Estimates for ideal, clean interfaces

ML-estimated r²SCAN+rVV10 gives Fm-3m Co2FeSi(110) grown on Fm-3m Au(100) an ideal work of separation (W_sep) of 3.03 J/m2.
ML-estimated r²SCAN+rVV10 gives Im-3m K(110) grown on Pnnm Zr2Se(100) an ideal work of separation (W_sep) of 0.7 J/m2.
ML-estimated r²SCAN+rVV10 predicts that P4/mmm TaRu(110) grown on Ccce AuSn4(001) has an ideal work of separation (W_sep) of 2.61 J/m2.
ML-estimated r²SCAN+rVV10 predicts that Pm-3m ZrIr3(110) grown on F-43m VFeSb(110) (remark: this method failed a lab check: work of separation) has an ideal work of separation (W_sep) of 4.74 J/m2.